It is well established that the ML-estimated electron affinity E_A of BaSiAg2S4 is 3.4 eV.